Machine-learning estimates, not calculations

[ML-estimated r2SCAN+rVV10] Fm3̄m CdF₂(111) deposited on Pnma K₂SO₄(100): work of separation (WoS) = 0.39 J/m2
[ML-estimated r2SCAN+rVV10] I4/mcm W₂B(101) deposited on Cmcm NiB(010): work of separation (WoS) = 4.58 J/m2
[ML-estimated r2SCAN+rVV10] Pnma NiSi(001) on Fm-3m RbBr(100) (remark: this method failed a lab check: work of separation): work of separation (WoS) = 0.4 J/m2
[ML-estimated r2SCAN+rVV10] Fm3̄m YPo(100) deposited on Fm3̄m SrSe(100) (remark: this method failed a lab check: work of separation): work of separation (WoS) = 0.56 J/m2
[ML-estimated r2SCAN+rVV10] Cmcm ZrGe₂(010) deposited on P6₃/mcm Hf₅Si₃(101̄0): work of separation (WoS) = 4.21 J/m2
[ML-estimated r2SCAN+rVV10] Fm3̄m ThSe(100) deposited on P6₃/mmc Ru(101̄1): work of separation (WoS) = 3.09 J/m2
[ML-estimated r2SCAN+rVV10] P6₃/mmc PtSb(101̄1) deposited on I4̄2d AgInS₂(110) (remark: this method failed a lab check: work of separation): work of separation (WoS) = 1.1 J/m2
[ML-estimated r2SCAN+rVV10] P3̄m1 Pr₂O₂S(011̄1) deposited on Fm3̄m RbF(100): work of separation (WoS) = 0.53 J/m2
[ML-estimated r2SCAN+rVV10] I4₁/amd Sn(110) deposited on Im3̄m Li(110): work of separation (WoS) = 1.66 J/m2
[ML-estimated r2SCAN+rVV10] P-3m1 Ag2BaS2(0001) on P63mc CdS(0001)A: work of separation (WoS) = 0.76 J/m2
[ML-estimated r2SCAN+rVV10] P4/nmm Ta₂Se(001) deposited on P6₃/mmc AuSn(101̄1): work of separation (WoS) = 0.69 J/m2
[ML-estimated r2SCAN+rVV10] Ir(001)–HfC(001) (rock salt type) interface (remark: this method has passed no lab check, and failed one on pairs that react): interfacial cleavage energy = 4.12 J/m2
[ML-estimated r2SCAN+rVV10] I41/amd Sn(101) on Imm2 SrSi6N8(110) (remark: this method failed a lab check: work of separation): work of separation (WoS) = 1.57 J/m2
[ML-estimated r2SCAN+rVV10] Pm3̄m TiRu(100) deposited on Pnma IrGe(001): work of separation (WoS) = 4.45 J/m2
[ML-estimated r2SCAN+rVV10] P6₃/mmc Ru(101̄0) deposited on R3̄m Ba₃P₂O₈(011̄5) (remark: this method failed a lab check: work of separation): work of separation (WoS) = 1.18 J/m2
[ML-estimated r2SCAN+rVV10] Fm3̄m TaC(100) deposited on Pnma BaI₂(001) (remark: this method failed a lab check: work of separation): work of separation (WoS) = 0.48 J/m2
[ML-estimated r2SCAN+rVV10] P63/mmc Co(0001) on Fddd TiGe2(111): work of separation (WoS) = 2.9 J/m2
[ML-estimated r2SCAN+rVV10] Pca2₁ ZrO₂(100) deposited on Fm3̄m PbSe(110): work of separation (WoS) = 0.55 J/m2
[ML-estimated r2SCAN+rVV10] P6₃/mmc Co(0001) deposited on I4/mmm Pr₂O₂Te(103) (remark: this method failed a lab check: work of separation): work of separation (WoS) = 1.71 J/m2
[ML-estimated r2SCAN+rVV10] Fm3̄m Pt(110) deposited on F4̄3m TiNiSn(110) (remark: this method failed a lab check: work of separation): work of separation (WoS) = 4.44 J/m2
[ML-estimated r2SCAN+rVV10] I4/m Ti₄O₅(100) deposited on P4/nmm TaMoN(001): work of separation (WoS) = 2.13 J/m2
[ML-estimated r2SCAN+rVV10] P6₃/mmc AuSn(0001) deposited on P3̄m1 NiTe₂(0001): work of separation (WoS) = 0.98 J/m2
[ML-estimated r2SCAN+rVV10] P6/mmm BaAg₅(101̄0) deposited on Pnma TcP₃(100) (remark: this method failed a lab check: work of separation): work of separation (WoS) = 1.55 J/m2
[ML-estimated r2SCAN+rVV10] Cmce CoGe₂(201) deposited on P3̄m1 Ta₂C(0001): work of separation (WoS) = 4.52 J/m2
[ML-estimated r2SCAN+rVV10] Pnma Ir₃Si₄(100) deposited on Fm3̄m MgO(100) (remark: this method failed a lab check: work of separation): work of separation (WoS) = 1.03 J/m2
[ML-estimated r2SCAN+rVV10] Fm3̄m CdF₂(111) deposited on R3̄m RbLuO₂(101̄4): work of separation (WoS) = 0.87 J/m2
[ML-estimated r2SCAN+rVV10] Fm3̄m ScSb(100) deposited on Fm3̄m Al(111): work of separation (WoS) = 1.08 J/m2
[ML-estimated r2SCAN+rVV10] Ce(111)–TiO₂(101) (anatase structure) interface (remark: this method failed a lab check: a work of adhesion's change between two substrates): interfacial cleavage energy = 2.23 J/m2
[ML-estimated r2SCAN+rVV10] Fm3̄m LaMg₃(100) deposited on Fm3̄m Pd(110): work of separation (WoS) = 4.38 J/m2
[ML-estimated r2SCAN+rVV10] Pnma CaZrO₃(010) deposited on Fm3̄m LiF(100): work of separation (WoS) = 1.07 J/m2
[ML-estimated r2SCAN+rVV10] R-3m BaTiF6(10-10) on Cmmm CdUO4(010): work of separation (WoS) = 0.45 J/m2
[ML-estimated r2SCAN+rVV10] Immm Nb₃B₄(001) deposited on Fm3̄m YPo(100): work of separation (WoS) = 2.13 J/m2